PdCu4Al8 intermetallic [I4/mmm] was studied in ML-r2SCAN, where its intrinsic resistivity at 300 K equals 10.6 μΩ-cm.
Within ML-r²SCAN+rVV10, Al10Se9Te6 [C2] (remark: without LO-TO splitting) is found to have a highest phonon wavenumber at q = 0 (without LO–TO splitting) of 423 cm^-1.
Within ML-r²SCAN+U, TlMnRuO6 [P312] is found to have a Drude plasma frequency of 0.82 eV.
Ni3GeO5 [P-1] was studied in ML-r²SCAN+U, where its estimated band gap Eg equals 2.44 eV.
The (01-12) surface of strontium gallium oxide (Sr3Ga2O6) [R3] (from the bulk band edges) was studied in ML-r2SCAN, where its ionization potential (IP) equals 5.06 eV.
Within ML-r²SCAN+rVV10, R-3m AgInO2(01-12) on P42/mnm RuO2(100) (remark: this method failed a lab check) is found to have an ideal work of separation of 1.25 J/m2.
Be solute in Cu at 800 K was studied in ML-r2SCAN, where its ΔG_seg (bulk → GB) equals -0.40 eV.
Within ML-HSE06 + spin-orbit coupling, Zn0.4375Mg0.5625S0.875Se0.125/Si0.90625Sn0.09375 on Si0.5625Ge0.4375(001) (remark: this method failed a lab check) is found to have a ΔEc (Si0.90625Sn0.09375 relative to Zn0.4375Mg0.5625S0.875Se0.125) of -0.46 eV.